Surrogate-model predictions

Within ML-predicted r²SCAN+rVV10, hexagonal hafnium(10-11) on a cubic germanium(100) substrate (remark: this method failed a lab check: work of separation) is found to have a work of separation of 2.8 J/m².